- monoclinic Ag4 Mg1 Se7 Si2 in Cc, no. 9: ML-r2SCAN shifted to the HSE06 gap ideal solar cell efficiency for a 0.5 μm thick absorber with direct absorption only 17.1 %
- trigonal strontium scandium palladium oxide SrScPdO6 in P312, no. 149: ML-r²SCAN largest intraband plasma frequency 0.92 eV
- AgKS in Pnma: ML-r2SCAN+rVV10 and r2SCAN combined IR intensity of all vibrational modes 359 km/mol
- Ba2Na6SrMg6Si3Te6 in P-1: ML-r²SCAN elastic modulus 48.5 GPa